| compound | symmetry | functional | remark | result |
|---|---|---|---|---|
| LaBP₂Cl₂O₇ | C2, monoclinic | ML-r²SCAN | - | electronic permittivity 2.83 |
| V3Bi on amorphous ZrO2 with 7 O/nm² between them | - | ML-r²SCAN | a learned potential made the glass; this method failed a lab check | effective work function 4.25 eV |